These calculated values have been blurred a little, so none is exact.

What does approximate HSE give for the Eb (neutral pair from neutral constituents, positive = bound) of the (F_{N}–F_{N}) defect complex in wurtzite gallium nitride? 1.14 eV.
Evaluating the Eb (neutral pair from neutral constituents, positive = bound) for the (O_{P}–P_{In}) defect complex in zinc-blende indium phosphide with approximate HSE gives 2.2 eV.
The predicted Eb (neutral pair from neutral constituents, positive = bound) for the (Sc_{Si}–Sc_{Si}) defect complex in 4H-silicon carbide, using approximate HSE, is 0.2 eV.
The approximate HSE value of the Eb (neutral pair from neutral constituents, positive = bound) for the (Al_{Si}–Ge_{Si}) defect complex in 4H-silicon carbide (P63mc, hexagonal) is -0.1 eV.
The approximate HSE prediction for the Eb (neutral pair from neutral constituents, positive = bound) of the (Al_{Sn}–Ga_{Sn}) defect complex in rutile tin dioxide (remark: the host may rearrange around Al_Sn–Ga_Sn(0)) is 0.10 eV.
The Eb (neutral pair from neutral constituents, positive = bound) obtained with approximate HSE for the (Sc_{Ga}–N_{i}) defect complex in wurtzite gallium nitride is 1.57 eV.
For the Eb (neutral pair from neutral constituents, positive = bound) for the (Ta_{Mo}–H_{i}) defect complex in 2H-molybdenum disulfide, the approximate HSE value is 1.4 eV.
The entry for the (S_{O}–Ti_{Ga}) defect complex in β-gallium oxide records the approximate HSE Eb (neutral pair from neutral constituents, positive = bound) as -0.26 eV.
Our approximate HSE estimate of the Eb (neutral pair from neutral constituents, positive = bound) for the (Zn_{Si}–Co_{i}) defect complex in diamond cubic silicon is 1.74 eV.
Within approximate HSE, the Eb (neutral pair from neutral constituents, positive = bound) for P on Si's site next to S on C's site in 4H-SiC (P63mc) comes to 1.66 eV.
The Eb (neutral pair from neutral constituents, positive = bound) that approximate HSE assigns to the (Si_{B}–Va_{B}) defect complex in h-boron nitride (P63/mmc, hexagonal) (remark: v_B can rearrange into a lower defect) is 4.68 eV.
